Estimates, from a fitted model

For each compound: ML-estimated linear thermal expansion coefficient [10⁻⁶/K]; ML-estimated Young's modulus [gigapascals]; ML-estimated thermal conductivity [W/(m K)]
Rh2Si is 10.8 237 13
Rb3O is 44.4 6.6 12
Nb0.95Ta0.05 is 7.4 94 42
Na1.09Bi0.91O3 is 22.2 75 3.4
Ca5P3O11.32F1.68H0.025 is 13.4 108 2.0
LiCr(RuO3)2 is 9.3 186 4.9
Mn3Ni2(GeO4)3 is 7.5 172 4.0
Nb3Se5 is 12.8 103 2.2
ISe3 is 38.1 19.8 1.0
Na2P2S6 is 26.7 22.2 1.6
Co0.26Ru0.74Si is 9.9 265 5.5
Cs0.45Rb1.55 is 62.4 2.11 29
N0.05Ge1.95Pd is 14.0 98 16
Hf2Mn4Ge4Pt is 12.3 177 4.9
rhombohedral YBSe3 (space group R-3c, no. 167) is 10.5 57 2.2
K2Na2Cr2O5 is 18.8 81 2.1
Li0.024Yb0.276Co4P12 is 7.4 270 15
Gd4Ge3O12 is 6.8 131 2.9
K2Ta8Co3O24 is 6.9 186 2.3
Sr5In9Pb2 is 19.1 55 9
Cu3AgSe5 is 12.4 45.8 5.3
orthorhombic CaPr2CuO5 (space group Immm, no. 71) is 10.9 157 2.4
BaAgAsO4 is 13.2 63 1.3
monoclinic SrS4O13 (space group C2/c, no. 15) is 23.9 31.4 1.4
CeAlB4 is 7.3 305 33
MgW0.92S0.08O4 is 8.3 169 3.6
Mn1.1Al1.9O4 is 6.5 223 8.0
Hf2CdC is 7.8 194 30
Ti6PtSnC4 is 9.4 261 18
CsZr2As3O12 is 6.8 92 3.3
RbY(WO4)2 is 10.2 99 2.8
Li5YbO4 is 16.3 152 5.6